Properties predicted by machine learning for possibly hypothetical materials.

amorphous Y52As31La17 oxide | ML-DFT-HSE06 (remark: a learned potential made the glass) | estimated gap with tail states: 4.93 eV
amorphous As9Ga4S87 | ML-r²SCAN+D3 (remark: a learned potential made the glass) | estimated gap without tail states: 2.12 eV
Ge39S38Si23 glass | ML-DFT-HSE06 (remark: a learned potential made the glass) | estimated gap without tail states: 1.92 eV
amorphous Ga20S59Si21 | ML-r²SCAN+D3 (remark: a learned potential made the glass) | estimated gap without tail states: 2.49 eV
SiO2-MgO glass (molar ratio 76:24) | ML-DFT-HSE06 (remark: a learned potential made the glass) | estimated gap with tail states: 5.60 eV
amorphous Ge43Sb14Te20Se23 | ML-DFT-HSE06 (remark: a learned potential made the glass) | estimated gap without tail states: 1.38 eV
Al2O3–MgO–La2O3–SiO2 glass (36.4 mol% Al2O3, 39.4 mol% MgO, 15.2 mol% La2O3, 9.1 mol% SiO2) | ML-DFT-HSE06 (remark: a learned potential made the glass) | estimated gap with tail states: 5.14 eV
La0.51Si0.43Ti0.06O1.16N0.39 glass | ML-DFT-r2SCAN (remark: a learned potential made the glass) | estimated gap with tail states: 2.94 eV
Se35Ge29Te19Sb17 glass | ML-r²SCAN+D3 (remark: a learned potential made the glass) | estimated gap without tail states: 1.23 eV
Y2O3–SrO–SiO2 glass (41.8 mol% Y2O3, 44 mol% SrO, 14.2 mol% SiO2) | ML-DFT-r2SCAN (remark: a learned potential made the glass) | estimated gap with tail states: 3.79 eV
amorphous Al53Ta28Si19 oxide | ML-DFT-HSE06 (remark: a learned potential made the glass) | estimated gap with tail states: 5.00 eV
Al0.48Si0.45La0.07O1.23N0.33 glass | ML-DFT-HSE06 (remark: a learned potential made the glass) | estimated gap with tail states: 4.50 eV